Estimated by a model fitted to DFT

## LaMg3(111) [Fm-3m] covered by Zn(0001) [P6_3/mmc]
surrogate r2SCAN+rVV10 results
work of separation: 2.04 J m⁻²

## PdS(100) [P4_2/m] covered by BP(110) [F-43m]
surrogate r2SCAN+rVV10 results
work of separation: 1.14 J m⁻²

## PtIn2(111) [Fm-3m] covered by PtTe2(0001) [P-3m1]
surrogate r2SCAN+rVV10 results
work of separation: 0.73 J m⁻²

## BaSe3(001) [P-42_1m] covered by SiO2(100) [I-42d]
surrogate r2SCAN+rVV10 results
work of separation: 1.6 J m⁻²